Machine-learning estimates (not simulated directly):

We ran ML-r2SCAN meta-GGA on Sc6As3TeS2 (space group C2/m) and found that its reflectivity for light of wavelength 650 nm is 26 %.
When Si<sub>0.65</sub>Ca<sub>0.35</sub>O<sub>0.825</sub>N<sub>0.55</sub> glass is calculated with ML-r²SCAN+rVV10 (remark: a learned potential made the glass), the mean nearest-neighbour bond distance is 2.03 Å.